Estimates, from a fitted model

# ML-estimated transverse sound velocity [km/s]; ML-estimated total thermal conductivity [W/(m K)]
cerium cobalt arsenide (CeCo4As12): 3.37, 5.4
Be0.9In0.1: 5.7, 56
Cu2.89Ag0.11SbSe4: 1.97, 2.2
Ba0.42Ni4Sb8.96Sn3.04 (Im-3): 2.40, 14
Zn6BaTeH4: 2.20, 1.8
P2TeSn: 2.04, 2.5
intermetallic Zr0.9Ti0.1: 2.37, 14
Ag3Ge2Bi3Te6S4: 1.43, 0.38